- ScIn3N4 in Cm, monoclinic: ML-r²SCAN elastic tensor component C33 218 GPa